Read every value below as a machine-learned estimate of what the stated method would give, not as a calculation or measurement. Some random noise has been added.

ML-HSE06 total binding energy (fully separated minus clustered, neutral charge states throughout) for a vacancy decorated with one Ga and two Zn on adjacent substitutional sites in germanium: 2.7 eV.
For a complex of one vacancy and two Zn on adjoining lattice sites in Ge after capturing the Co_i defect, we find the ML-HSE06 incremental binding energy (separate cluster and interstitial minus the combined complex, all neutral) to be 2.0 eV.
At the ML-HSE06 level, the trap binding energy (last interstitial only, all species neutral, positive if trapped) for the O interstitial attached to a vacancy decorated with three Zn on adjacent substitutional sites in silicon is 2.1 eV.
In the ML-HSE06 description of one Nb atom in place of a host Si atom next to C occupying one Si site in silicon (remark: all defects neutral), the pair binding energy is 1.52 eV.
The table lists the ML-HSE06 neutral-pair binding energy (positive when the pair is more stable than its separate neutral parts) for a single Mo atom replacing Ge adjacent to an extra Mo atom between lattice sites in germanium as 2.1 eV.
The ML-HSE06 data give the incremental binding energy (separate cluster and interstitial minus the combined complex, all neutral) for the Zn interstitial held at the vacancy-dopant cluster AlV in germanium as 3.5 eV.
Checked the ML-HSE06 association energy (energy released on pairing, with all species neutral) for a single In atom replacing Si adjacent to a single C atom replacing Ge in SiGe, ordered as zinc blende (the real alloy is random) and got 0.82 eV.
For the Si2AsV complex in Ge (Fd-3m), the total association energy (energy released when the vacancy and all dopants come together, all species neutral) expected from ML-HSE06 is 1.2 eV.
Evaluating the binding energy (energy released when two neutral defects form a neutral pair) for a single Zr atom replacing Si next to a single F interstitial in silicon with ML-HSE06 gives 1.2 eV.
Here the complex binding energy (sum of the two neutral formation energies minus that of the neutral pair) for the nearest-neighbour configuration of a single Re atom replacing Ge and a vacancy left by a missing Ge atom in germanium is given by ML-HSE06 as 2.1 eV.
The ML-HSE06 functional places the total neutral-cluster binding energy for a complex of one vacancy and two Ga and two Al on adjoining lattice sites in Si at about 4.73 eV.
Checked the ML-HSE06 pair binding energy for the first-neighbour pair formed by interstitial C and the Sn-on-Si substitution in silicon (remark: all defects neutral) and got 0.7 eV.
The ML-HSE06 data give the pair binding strength (energy by which the neutral pair lies below its separate neutral constituents) for a complex of substitutional H on the Ge site and substitutional vanadium on the Ge site at nearest-neighbour separation in SiGe, ordered as zinc blende (the real alloy is random) as 2.1 eV.
The ML-HSE06 result for the pair stabilization energy (energy saved by combining two neutral defects into a neutral complex) of the 1NN complex of an extra Pt atom between lattice sites with a substitutional Co atom in germanium is 1.6 eV.
Turning to a defect pair in SiGe (F-43m) with an interstitial Ru atom next to Ca occupying one Ge site, the ML-HSE06 pair binding strength (energy by which the neutral pair lies below its separate neutral constituents) amounts to about 2.9 eV.
The ML-HSE06 data give the total association energy (energy released when the vacancy and all dopants come together, all species neutral) for a complex of one vacancy and three Te and one Se on adjoining lattice sites in Ge as 8.9 eV.
For reference, the ML-HSE06 total cluster binding energy for a vacancy with one N and two Mg on neighbouring lattice sites in Si (remark: all defects neutral) is about 6.07 eV.
